Estimates from a network trained on simulations for real and hypothetical materials (not first-principles results).

compound	space group	case	theory	remark	(0/-1) acceptor level above the valence band [eV]
AgZn3AlS5	P1	zinc-on-aluminum antisite	ML-r2SCAN with HSE06 band edges	further charges may be stable	0.5